Learned estimates of DFT results for known or invented materials

Within ML-r2SCAN+rVV10, monoclinic C$_{3}$H$_{10}$Ag$_{3}$HgN [P2$_{1}$/c, no. 14] is found to have a shear modulus G of 7.9 GPa. Within ML-r2SCAN meta-GGA, SrAlO2I [Cmcm] is found to have a shear modulus G of 24.2 GPa.